Estimates, from a fitted model

Columns: ML-estimated Debye temperature Θ_D [K]; ML-estimated fusion temperature [K]; ML-estimated highest optical phonon frequency [meV]
Al4MnH4O8 is 725, 1351, 230
NbBi2 intermetallic is 195, 1163, 25
Sm2Te5 is 187, 1455, 21
InAg2 intermetallic is 200, 833, 19
HfSi3Pd is 400, 1558, 50
Cr0.57W0.43 is 459, 2470, 40
CrAsMn is 309, 1330, 34
cubic TaNi2O (tantalum nickel oxide) (#225) is 317, 1754, 49
Sr2Si4Au5 is 248, 1350, 41
triberyllium diphosphide (Be3P2) is 751, 1981, 84
BaAg2ZrS4 (barium silver zirconium sulfide) is 195, 1329, 46
ZrSbAu is 230, 1585, 25
cubic NbAuTiV intermetallic (#229) is 291, 1702, 35
OsGa2 intermetallic is 408, 1671, 35
EuGe2S2 is 262, 1245, 39
Dy2CuSn4O12 (dysprosium copper tin oxide) is 448, 1869, 95
Mn3Ga0.92Al0.08C (manganese gallium aluminum carbide) is 428, 1390, 82
ZnO0.85S0.15 is 400, 1932, 69
CuSn2Rh intermetallic is 271, 1195, 29
Ta3Ge is 257, 2453, 25
Pb0.77Ag0.23Se (lead silver selenide) is 156, 1124, 14
SrWBi2 intermetallic is 159, 1303, 23
La1.98Ca0.02Zn17 intermetallic is 359, 1233, 30
Sc2BiSe (scandium bismuth selenide) is 254, 1960, 29